| crystal | space group | functional | imaginary part of the interband dielectric function at 1.25 eV |
|---|---|---|---|
| V2FeCu3Si4Ge2 | I-4m2 | ML-DFT (r2SCAN) | 28.6 |
| Mg3PdGa3 | I4/mmm, tetragonal | ML-DFT (r2SCAN) | 36.7 |
| Ca2Pd5Zn2Ga | P4/mbm, tetragonal | ML-DFT (r2SCAN) | 24.9 |
| ordered In1.5Ga0.5As | Pmc2_1, orthorhombic | ML-r2SCAN+rVV10 | 33.3 |
| Ca3AuBi5 | P6/mmm | ML-r2SCAN+rVV10 | 20.5 |
| WNiAl | P3m1, trigonal | ML-DFT (r2SCAN) | 24.1 |
| Y3Pd3RhAg2 | P-62m, hexagonal | ML-DFT (r2SCAN) | 23.1 |
| La2ScCu3Ga4 | P-4m2, tetragonal | ML-DFT (r2SCAN) | 26.2 |
| Sc2ZnCo2Ge4Ir | Cmcm, orthorhombic | ML-DFT (r2SCAN) | 24.0 |
| CrMn2Rh | P4/mmm, tetragonal | ML-DFT (r2SCAN) | 24.7 |
| Ca3Pt3Zn | Cmcm | ML-DFT (r2SCAN) | 19.9 |
| Ba6SrSi2Pd8Pt6 | Pm, monoclinic | ML-DFT (r2SCAN) | 18.8 |
| Y4Zn8PtRh2Au | R-3, rhombohedral | ML-DFT (r2SCAN) | 28.4 |
| Al15CdCu3Pd29 | Immm | ML-DFT (r2SCAN) | 24.2 |
| Mg4ZrTi | P6/mmm | ML-DFT (r2SCAN) | 34.5 |
| RbV3Sb5 | P6/mmm | ML-r2SCAN+rVV10 | 13.4 |
| Y2NiZn3 | C2/c, monoclinic | ML-DFT (r2SCAN) | 28.4 |
| YLu2CBi | P6_3/mmc, hexagonal | ML-DFT (r2SCAN) | 17.6 |
| CeAsTe | P4/nmm, tetragonal | ML-r2SCAN+rVV10 | 11.0 |
| Ba5Ga4Ge6Pd10 | C2/m | ML-DFT (r2SCAN) | 23.2 |
| Ca2Ni3InAl4 | P-4m2, tetragonal | ML-DFT (r2SCAN) | 20.0 |
| LaIn2Al9 | R-3m | ML-DFT (r2SCAN) | 63 |
| Sc2SiSe | Pmmn | ML-DFT (r2SCAN) | 17.0 |
| HfW7N12 | P-31m, trigonal | ML-DFT (r2SCAN) | 8.7 |
| NiPbSc2Se4 | P2/m | ML-DFT (r2SCAN) | 6.7 |
| MnNiGa4 | Cmcm | ML-DFT (r2SCAN) | 37.0 |
| V2ZrCa9 | P4/mmm, tetragonal | ML-DFT (r2SCAN) | 22.3 |
| PrNiSb2 | P4/nmm, tetragonal | ML-DFT (r2SCAN) | 17.7 |
| YNi3B4 | P63/m | ML-DFT (r2SCAN) | 25.2 |
| ordered Mg0.8Zn0.2Rh | P4/mmm, tetragonal | ML-DFT (r2SCAN) | 8.8 |
| Y2RuNiGa4 | Amm2, orthorhombic | ML-DFT (r2SCAN) | 25.2 |
| HfTaRhPt | R-3m | ML-DFT (r2SCAN) | 33.8 |